monoclinic Rh4Os2Cu9Co3O18 in C2/m, at T = 300 K; ML-r2SCAN+U; lattice thermal conductivity (c) 23.5 W/(m K)
triclinic ordered BaSrMg0.5Zn0.5Se3O9 in P-1, at T = 300 K; ML-r²SCAN; lattice thermal conductivity (c) 1.16 W/(m K)
monoclinic VAgK2O4 in C2/m, at T = 300 K; ML-r²SCAN; lattice thermal conductivity (c) 0.87 W/(m K)
FrCoScSe3 in Cmcm, at 300 K; ML-r2SCAN+rVV10; lattice thermal conductivity (c) 2.41 W/(m K)
triclinic GaPdF6 in P-1, at T = 300 K; ML-r²SCAN; lattice thermal conductivity (c) 12.3 W/(m K)
MgCoF4 in P21/c, at 300 K; ML-r2SCAN+U; lattice thermal conductivity (c) 11.1 W/(m K)
rhombohedral RbZr2As3O12 in R-3c, at T = 300 K; ML-r²SCAN; lattice thermal conductivity (c) 1.10 W/(m K)
PrY3Sc4O12 in Pm, at 300 K; ML-r²SCAN; lattice thermal conductivity (c) 3.13 W/(m K)
Tl4CaNi3F12 in R-3m, at 300 K; ML-r2SCAN+U; lattice thermal conductivity (c) 0.85 W/(m K)
tetragonal PrLi2BO4 in I-42m, at T = 300 K; ML-r²SCAN; lattice thermal conductivity (c) 5.8 W/(m K)
orthorhombic InLiSiS4 in Imma, at T = 300 K; ML-r²SCAN; lattice thermal conductivity (c) 4.6 W/(m K)
orthorhombic MgCaSrSbAs in Cmc2_1, at T = 300 K; ML-r2SCAN+rVV10; lattice thermal conductivity (c) 2.32 W/(m K)
monoclinic Sc3AsO3 in C2/m, at T = 300 K; ML-r²SCAN; lattice thermal conductivity (c) 2.89 W/(m K)
tetragonal AlAgBa2O4 in P4/mmm, at T = 300 K; ML-r²SCAN; lattice thermal conductivity (c) 3.06 W/(m K)
orthorhombic SnCr2TeO8 in Cmmm, at T = 300 K; ML-r2SCAN+U; lattice thermal conductivity (c) 47 W/(m K)
tetragonal PdTm2BaO5 in P4/mbm, at T = 300 K; ML-r²SCAN; lattice thermal conductivity (c) 3.9 W/(m K)
rhombohedral RuLi4H6 in R-3c, at T = 300 K; ML-r²SCAN; lattice thermal conductivity (c) 5.1 W/(m K)
trigonal PtNi3Tl2S6 in P-3m1, at T = 300 K; ML-r2SCAN+rVV10; lattice thermal conductivity (c) 0.44 W/(m K)
tetragonal SnFeAsO6 in P4_2nm, at T = 300 K; ML-r2SCAN+U; lattice thermal conductivity (c) 18.8 W/(m K)
LuSb3S6 in P21/m, at 300 K; ML-r2SCAN+rVV10; lattice thermal conductivity (c) 0.70 W/(m K)
Cu2ZnSiSSe3 in Cm, at 300 K; ML-r²SCAN; lattice thermal conductivity (c) 5.4 W/(m K)
triclinic Ra2FeB2O6 in P-1, at T = 300 K; ML-r2SCAN+U; lattice thermal conductivity (c) 1.44 W/(m K)
PdSnTeO6 in P-31c, at 300 K; ML-r²SCAN; lattice thermal conductivity (c) 11.4 W/(m K)
monoclinic Ca3Se2S in Cc, at T = 300 K; ML-r2SCAN+rVV10; lattice thermal conductivity (c) 3.8 W/(m K)
Ba2Hf7S16 in R-3, at 300 K; ML-r²SCAN; lattice thermal conductivity (c) 1.55 W/(m K)
H3SrTeO6 in R-3, at 300 K; ML-r²SCAN; lattice thermal conductivity (c) 2.18 W/(m K)
monoclinic TiZrMg6Hf4N12 in Cc, at T = 300 K; ML-r²SCAN; lattice thermal conductivity (c) 7.7 W/(m K)
monoclinic FeAg2Cl5 in C2/c, at T = 300 K; ML-r2SCAN+U; lattice thermal conductivity (c) 0.49 W/(m K)
trigonal LuBO3 (lutetium borate) in P3_1, at T = 300 K; ML-r²SCAN; lattice thermal conductivity (c) 4.3 W/(m K)
triclinic InSnF6 in P-1, at T = 300 K; ML-r²SCAN; lattice thermal conductivity (c) 2.27 W/(m K)
orthorhombic MoInSr2O5N in Cmc2_1, at T = 300 K; ML-r²SCAN; lattice thermal conductivity (c) 2.51 W/(m K)
dehydrated K-natrolite (Al2K2Si3O10), at T = 300 K; ML-r²SCAN; lattice thermal conductivity (c) 1.21 W/(m K)